The numbers that follow are not calculations or measurements: all are machine-learned estimates of what the specified method would give. Some random noise has been added.

For a defect pair in tetragonal SrTiO3 with a single Ti interstitial next to Sb at a site normally held by Sr, ML-estimated HSE06 gives the binding energy (cost of moving the two defects far apart, all species neutral) as 1.9 eV.
The ML-estimated HSE06 result for the binding energy of the added interstitial of a single Mo interstitial added to the vacancy-dopant cluster N3V in silicon (remark: all defects neutral) is 1.79 eV.
For reference, the ML-estimated HSE06 complex binding energy (sum of the two neutral formation energies minus that of the neutral pair) for the Au interstitial with one Ni atom in an interstitial position as its nearest neighbour in zinc-blende ZnSe is 1.8 eV.
Turning to an interface holding H at a dose of 6.7e14 cm^-2 between Ta(110) and rock salt-type ZrN(001) (remark: this method has passed no lab check, and failed one on pairs that react), the ML-estimated r2SCAN+rVV10 relaxed separation work amounts to about 2.6 J/m².
For the binding energy (energy released when two neutral defects form a neutral pair) of an interstitial Mn atom in the first coordination shell of the Mo_i defect in ZrSiO4 (I41/amd), ML-estimated HSE06 yields about 0.3 eV.
With ML-estimated HSE06, the pair dissociation energy (energy needed to split the neutral pair into isolated neutral defects) for Si at a site normally held by Ge and an extra H atom between lattice sites on neighbouring sites in Ge (Fd-3m) is about 0.0 eV.
Evaluating the pair stabilization energy (energy saved by combining two neutral defects into a neutral complex) for W on the Zr sublattice immediately neighbouring the Zr interstitial in ZrSiO4 (I41/amd) with ML-estimated HSE06 gives about 4.6 eV.
Next is a layer of Mo(110) on a substrate of V-ended V3Si(001) (A15 structure) with B at 3.4 atoms per nm² sandwiched between them (remark: this method has passed no lab check, and failed one on pairs that react), where ML-estimated r2SCAN+rVV10 puts the work of separation (relaxed separated slabs minus the joined interface, per unit area, with the impurity on its preferred side) at 4.91 J/m2.
Result for an interface holding H impurities at 2.8e14 cm⁻² between CuAu(101) and MoO2(-101) (tugarinovite structure) (remark: not checked against measurements), ML-estimated r2SCAN level, relaxed adhesion energy (work per area to split the interface, minimized over which surface keeps the impurity): 0.10 J/m².
Within ML-estimated r2SCAN, the segregation energy per dopant atom for the ScPd2Ga (relaxed from COD 1523491)/Si(001) heterointerface hosting one Be atom in place of a host Si atom (remark: an idealized interface) comes to about -1.7 eV.
Next is the S interstitial in the first coordination shell of N at an interstitial site in bixbyite In2O3, where ML-estimated HSE06 puts the binding energy (neutral pair relative to its separate neutral parts, positive if bound) at 3.6 eV.
Note that the ML-estimated HSE06 binding energy (energy released when two neutral defects form a neutral pair) for B at an interstitial site and Cl occupying one Ge site on neighbouring sites in Ge is 3.32 eV.
Based on ML-estimated r2SCAN+rVV10, the interfacial work of separation for TiSi-ended Mn5Si3-type Ti5Si3(0001) coated with In(101), with O at 13.9 atoms per nm² at the boundary (remark: this method has passed no lab check, and failed one on pairs that react) is estimated at 0.68 J/m2.
Next is In(101) in contact with Al-ended 211 MAX-type Ta2AlC(0001) across an interface containing P at 0.20 monolayer coverage (remark: this method has passed no lab check, and failed one on pairs that react), where ML-estimated r2SCAN+rVV10 puts the interfacial work of separation (both surfaces relaxed, impurity retained by the one that binds it more strongly) at 1.11 J/m2.
The pairing energy (isolated neutral defects minus neutral pair, positive if bound) for the Au interstitial and the H-on-O substitution on neighbouring sites in crystalline InGaZnO4, with Ga and Zn ordered in rows, according to ML-estimated HSE06, is 1.22 eV.
Question: For interstitial Li directly beside substitutional C on the Ge site in quartz-type GeO2, what is the neutral complex binding energy in ML-estimated HSE06? Answer: about 1.2 eV.
